| Formula | Method | Remark | Elastic modulus (E) [GPa] |
|---|---|---|---|
| amorphous Se-Nb-S (34 at.% Nb and 17 at.% S, balance Se) | ML-r²SCAN+rVV10 | a learned potential made the glass | 42.6 |
| amorphous Ta49Ti41Al10 oxide | ML-r²SCAN+rVV10 | a learned potential made the glass | 102 |